Output of a DFT surrogate for possibly hypothetical materials (not simulated directly)

Au1 Rb3 S3 in C2/m
functional: ML-r2SCAN+rVV10
mean electron mass: 1.37 m_e

Ga2 O5 Zn2 in Cmc21
functional: ML-HSE06 with spin-orbit coupling where it matters, over all directions
mean electron mass: 0.29 m_e

In2 O5 Sr2 in Pbcm
functional: ML-r2SCAN meta-GGA
mean electron mass: 0.33 m_e

C8H16Br2S2Te in C2/c
functional: ML-r2SCAN+rVV10
mean electron mass: 2.21 m_e